| crystal | symmetry | case | functional | remark | result |
|---|---|---|---|---|---|
| ML PtTe$_{2}$ in contact with Cd (10-10) | - | - | ML-r2SCAN+rVV10 | - | unrelaxed work of adhesion 0.5 J/m² |
| Al0.4375Ga0.5625As0.375P0.625/AlAs0.3125P0.6875 on Al0.75Ga0.25As(110) | - | - | ML-HSE06+SOC | this method failed a lab check | conduction-band edge of the second layer above that of the first layer -0.3 eV |
| post-aragonite barium carbonate | - | oxygen-site fluorine, at the allowed chemical potentials that minimize its formation energy | ML-r2SCAN with HSE06 band edges | further charges may be stable | defect formation energy at mid-gap 2.3 eV |
| Li(110) on Sr-ended SrZrO3(101) (orthorhombic perovskite structure) | - | - | ML-r2SCAN+rVV10 with HSE06 band edges | - | E$_{c}$ − E$_{F}$ at the interface 1.0 eV |
| La$_{24}$O$_{48}$TeW$_{3}$ | R-3 | - | ML-r2SCAN, quasi-harmonic to first order | - | r²SCAN orientation-averaged coefficient of linear thermal expansion at room temperature 8 ×10⁻⁶ K⁻¹ |
| phosphorus dioxide fluoride (PO$_{2}$F) | P2$_{1}$2$_{1}$2$_{1}$ | (010)-oriented surface | ML-r2SCAN+rVV10 | - | ionization energy 9.6 eV |
| Mg2SeS | Pnma | - | ML-HSE06 | - | predicted E$_{gap}$ 3.7 eV |
| F$_{12}$FeLiPb$_{2}$ | P-1 | - | ML-r2SCAN | - | ion-clamped dielectric constant (r²SCAN) 2.7 |
| AlCaLuSe$_{4}$ | Cmcm | (112)-oriented surface | ML-r2SCAN | - | ionization energy 5.7 eV |
| AlCr$_{4}$Cu$_{6}$Fe$_{2}$Sc | Pmmm | - | ML-r2SCAN | - | ΔE$_{f}$ 0.0 eV atom⁻¹ |
| 84MgO·16TiO$_{2}$ glass | - | - | ML-r2SCAN with HSE06's shift | a learned potential made the glass; this method failed a lab check | predicted Tauc band gap 4.4 eV |
| amorphous Ba52Nb19La15Hf14 oxide | - | - | ML-r2SCAN+rVV10 | a learned potential made the glass | formation energy -3.3 eV atom⁻¹ |